# Estimates from a network trained on simulations for materials that may not exist (not simulated directly)

When a neutral missing nitrogen atom in V3PdN [Pm-3m, cubic] (μ_N at the N-rich limit) is calculated with ML-DFT (PBEsol), the formation energy is 3.8 eV.
We ran ML-r2SCAN with HSE06 band edges on a fluorine-on-selenium substitution in CuInZrSe3 [Cmcm, orthorhombic] (remark: further charges may be stable) and found that its charge-state transition level (+/0) referenced to the VBM is 0.8 eV.
When Be3Zn2S5 [P6_3mc, hexagonal] is calculated with ML-r2SCAN meta-GGA, the average linear thermal expansivity at T = 300 K is 7 10⁻⁶/K.
When Nb2CS2/GeS monolayer is calculated with ML-r2SCAN+rVV10, the work of separation without relaxation is 0.3 J m⁻².
We ran ML-r2SCAN meta-GGA on Fe4Co8Ga3Ni [R-3m] and found that its B_0 is 202 GPa.
When La2NiGaO6 [C2/m, monoclinic] is calculated with ML-r2SCAN+U (remark: without LO-TO splitting), the highest-frequency Γ mode without LO–TO splitting is 676 cm⁻¹.
We ran ML-r2SCAN meta-GGA on a single Ra ↔ Y site swap in Ra5YO6 [C2/m, monoclinic] (charge: 0) and found that its formation energy of a close antisite pair is 0.8 eV.
When Ga–Ge–Sb–Te glass (5 at.% Ga, 26 at.% Ge, 19 at.% Sb and 50 at.% Te) is calculated with ML-r2SCAN+rVV10 (remark: a learned potential made the glass), the elastic modulus (E) is 26 GPa.